Machine-learning estimates, not calculations

surrogate HSE06 gives the Be_La-Se_O pair in rhombohedral LaAlO3 a binding energy associated with Be_La(-1) + Se_O(0) → Be_La–Se_O(-1) of 1.2 eV.

ML-r2SCAN predicts that Ge migration by the interstitial mechanism in Ga2O3 (C2/m) (β-phase, charge 0) has a migration barrier of 0.41 eV.

ML-HSE06 gives I on O's site next to Sb on Ge's site in quartz-type GeO2 (remark: shallow levels aren't counted) an energy of the 0/-1 transition above the valence band top of 5.32 eV.

ML-r2SCAN gives Sr(Al) diffusing via V(Al) [-4] in zinc-blende AlAs a migration barrier of 2.36 eV.